Estimates, from a fitted model

Columns: ML-estimated band gap E_g [electron volts]; ML-estimated temperature of fusion [K]
LiO₄PrTi: 3.9 1800
LiAlAs₂S₆: 2.5 740
Cu₁.₉₇Zn₀.₉₈Ge₀.₀₇₆₅P₀.₀₁₃₅Si₀.₉₃Se₄: 2.1 1200
Cd₈Al₅O₁₅F: 3.4 1700
RbCdSbS3: 2.3 890
P4/nmm YCuSO: 3.0 1800
Nb2.4As3.6Pt2Ni7O24: 2.7 1500
CaMg₂BN₃: 3.1 1600
Bi₂Se₂.₈S₀.₂: 0.51 960
LiFeTe₂O₈: 2.5 1200
yttrium copper sulfide YCu₃S₃: 1.7 1400
Ca₃Sr₂(BrO₂)₂: 5.5 1800
K4Pd2SO9: 2.0 1000
indium gallium bromide In₀.₉₉Ga₀.₀₁Br₃: 3.5 670
CsTa₃Te₀.₁₂Se₁.₈₈O₁₂: 3.9 1400
Y₀.₂Er₀.₈SbPt: 0.17 1900
barium praseodymium tantalum oxide Ba₂PrTaO₆: 4.3 2600
potassium palladium iodide K₂PdI₆: 1.1 630
P4/nmm Ba0.04Sn0.96O: 1.2 1200
CsPbI0.26Br2.74: 2.3 810
LiInTe₂O₆: 4.1 1100
aluminum gallium phosphide Al₀.₄₄Ga₀.₅₆P: 2.4 1800
P2₁ Eu₀.₆₄Sr₁.₃₆GeSe₄: 2.0 1300
copper aluminum gallium telluride CuAl₀.₀₉Ga₀.₉₁Te₂: 1.3 1100